These calculated values have been blurred a little, so none is exact

The +1 state of Cl on the Se site paired with a Se vacancy in zinc-blende ZnSe was studied in approximate r2SCAN, where its hopping barrier for long-range diffusion (in all three dimensions) equals 2.14 eV. Within approximate r2SCAN, migration of interstitial carbon in LiTaO3 (space group R3c) (rhombohedral, charge -2) (remark: The lowest form's or the saddle's largest moves, in the smaller cell and then in HSE06, add up to over 0.8 Å, so HSE06's value is less sure) is found to have a hopping barrier for long-range diffusion (in all three dimensions) of 1.07 eV. Within approximate r2SCAN, Hf(i) with charge +4 in BeO (wurtzite) is found to have a kinetic barrier to long-range diffusion (within the (0 0 1) plane) of 2.04 eV. Within approximate r2SCAN, the vanadium–vacancy pair moving on the Pt sublattice in fcc platinum (remark: In r2SCAN the guest polarises the host, so that the supercell has 14 Bohr magnetons at the lowest form, and 4 at the saddle) is found to have a migration barrier for 3D percolation of 1.77 eV. Within approximate HSE06, Au interstitial, q = +1 in BN (zinc-blende) is found to have a migration barrier (in all three dimensions) of 3.46 eV. Within approximate r2SCAN, Ag(i) carrying total charge +1 in zinc-blende GaP is found to have a hopping barrier for long-range diffusion (in all three dimensions) of 0.75 eV. Within approximate HSE06, interstitial Pd, q = 0 in litharge-type SnO is found to have a migration barrier (within the (0 0 1) plane) of 0.47 eV. Within approximate HSE06, In interstitial carrying total charge +1 in rhombohedral YOF is found to have a migration enthalpy (within the (0 0 1) plane) of 1.52 eV. Ag_i in charge state +1 in Si (diamond-cubic) was studied in approximate HSE06, where its long-range migration barrier (in all three dimensions) equals 0.72 eV. Within approximate HSE06, the +1 state of Cu in interstitial configuration in SiGe, ordered as zinc blende (the real alloy is random) (remark: The lowest form's or the saddle's largest moves, in the smaller cell and then in HSE06, add up to over 0.8 Å, so HSE06's value is less sure) is found to have a hopping barrier for long-range diffusion (in all three dimensions) of 0.32 eV. O substituting F and migrating via a F vacancy in the 0 charge state in orthorhombic YF3 was studied in approximate HSE06, where its migration barrier (in all three dimensions) equals 0.43 eV. Interstitial Ag, q = +1 in ZnS (zinc-blende) was studied in approximate HSE06, where its kinetic barrier to long-range diffusion (in all three dimensions) equals 0.48 eV. C substituting Ge and migrating via a Ge vacancy, q = -2 in Ge (diamond-cubic) was studied in approximate r2SCAN, where its energy barrier for diffusion (excluding formation) (in all three dimensions) equals 2.43 eV. Interstitial As atoms with charge +1 in SiC (4H, unpaired electrons: 2) was studied in approximate r2SCAN (remark: If the spin changes on the way, to 0 unpaired electrons, the barrier in HSE06 could be as low as 3.06 eV), where its long-range migration barrier (within the (0 0 1) plane) equals 3.16 eV. Sb on interstitial sites carrying total charge +5 in α-Al2O3 was studied in approximate r2SCAN (remark: In r2SCAN a form with the displaced host atom further from the guest, or the host further rearranged, lies up to 0.7 eV below the lowest compact form), where its activation energy for migration (in all three dimensions) equals 4.42 eV. Within approximate HSE06, the +2 state of diffusing Ni interstitials in rhombohedral LaAlO3 (remark: At the highest saddle the closed shell isn't the lowest electronic state; If the spin changes on the way, to 2 unpaired electrons, the barrier in r2SCAN could be as low as 2.36 eV; If the spin changes on the way, to 2 unpaired electrons, the barrier in HSE06 could be as low as 2.08 eV) is found to have a migration enthalpy (along [1 2 -1]) of 2.82 eV. Within approximate r2SCAN, vacancy-mediated Zr diffusion in GaN (space group P63mc) (wurtzite, on Ga's site, paired with a vacancy of Ga, charge -2) is found to have a rate-limiting migration barrier (in all three dimensions) of 2.85 eV. Within approximate r2SCAN, interstitial W [+2] in HfO2 (space group P21/c) (monoclinic) (remark: The program warned of excitonic_instability at the lowest form or on the highest hop, so an electronic state may not be the lowest; At the highest saddle the closed shell isn't the lowest electronic state; If the spin changes on the way, to 2 unpaired electrons, the barrier in r2SCAN could be as low as 2.65 eV; If the spin changes on the way, to 2 unpaired electrons, the barrier in HSE06 could be as low as 2.78 eV) is found to have a diffusion barrier (along [1 0 1]) of 3.25 eV. Cu_Zn bound to a nearest-neighbour Zn vacancy, q = -3 in ZnTe (space group F-43m) (zinc-blende) was studied in approximate r2SCAN (remark: The guest and the vacancy have formal charges of one sign, so they may repel, and be kept together only by the definition), where its activation energy for migration (in all three dimensions) equals 1.4 eV. Hf(i)^+2 in bulk 2H-WSe2 (unpaired electrons: 2) was studied in approximate r2SCAN (remark: r2SCAN's barrier changed by -0.15 eV from the smaller supercell to the larger, so it may not be converged in the cell's size), where its diffusion barrier (within the (0 0 1) plane) equals 1.19 eV. Within approximate HSE06, mobile interstitial La in charge state +3 in wurtzite ZnO (remark: In r2SCAN a form with the displaced host atom further from the guest, or the host further rearranged, lies up to 0.5 eV below the lowest compact form) is found to have a migration barrier (in all three dimensions) of 1.37 eV.